Surrogate-model predictions

compound & space group & case & method & result \\
\hline
monoclinic HfO$_{2}$ & - & complex formed by a vacant Hf site and Mn at an interstitial site & ML-HSE06 & binding energy of the complex for (Va$_{\mathrm{Hf}}$-Mn$_{\mathrm{i}}$)[2-] from Va$_{\mathrm{Hf}}$[4-] + Mn$_{\mathrm{i}}$[2+] (positive means attraction) 4.67 eV \\
3C-SiC & F-43m, No. 216 & complex formed by Al at the C position and Mn at an interstitial site & ML-predicted HSE06 & binding energy of the complex for (Al$_{\mathrm{C}}$-Mn$_{\mathrm{i}}$)[3+] from Al$_{\mathrm{C}}$[1+] + Mn$_{\mathrm{i}}$[2+] (positive means attraction) 0.95 eV \\